Crystal & Space group & Case & Theory & Ionisation energy [eV] \\
\hline
triclinic Bi$_{2}$NaNbO$_{10}$Te$_{2}$ & P-1 & (100) surface plane & ML-r2SCAN meta-GGA & 5.7 \\
orthorhombic CuSbSe$_{2}$ & Pnma & (001) surface plane, from the bulk band edges & ML-HSE06 hybrid DFT & 5.4 \\